- Na4O(NO3)2 (P-4n2): ML-DFT-HSE06 cell volume per atom 13.6 Å³ per atom
- Ra3Sb2P (P-62m): ML-r2SCAN+rVV10 and r2SCAN hydrostatic piezoelectric strain coefficient (magnitude) 0.06 pC/N
- Ba4P2O (Pbca): ML-r2SCAN+rVV10 shifted to the HSE06 gap direct optical absorption coefficient α at λ = 589 nm 4.6 per μm
- Li-Ti-Pt-Rh compound Li3Ti3Pt2Rh4 (I4/mmm): ML-DFT-r2SCAN ε_2 at 5 eV excluding the intraband (Drude) term 8.6
- P63/mmc Lu(10-11) on P63/mmc BN(0001): ML-r2SCAN+rVV10 with HSE06 band edges (remark: this method failed a lab check) Schottky barrier Φ_p 4.20 eV
- K3Al5Zn3Ru (P2/m): ML-DFT-r2SCAN ρ_calc 3.12 g cm⁻³
- zinc manganese oxide Zn2Mn3O8 (Cmc21): ML-DFT-r2SCAN elastic modulus (E) 175 GPa
- Au-In-Bi compound AuIn8Bi2 (C2/m): ML-DFT-r2SCAN ρ_calc 8.38 g cm⁻³
- yttrium ruthenium zinc carbide Y2RuZnC (P4/mmm): ML-DFT-r2SCAN (remark: probably metallic, and in good metals electrons carry most of the heat) minimum lattice thermal conductivity 0.95 W m⁻¹ K⁻¹
- hafnium manganese boride HfMn2B2 (I4/mmm): ML-DFT-r2SCAN μ_0M 0.042 T
- Nb3Sb2As7O30 (Pm): ML-r2SCAN+rVV10 elastic modulus (E) 97 GPa
- Sc6SnAs3S2 (C2/m): ML-DFT-r2SCAN (remark: probably metallic, and in good metals electrons carry most of the heat) minimum lattice thermal conductivity 0.95 W m⁻¹ K⁻¹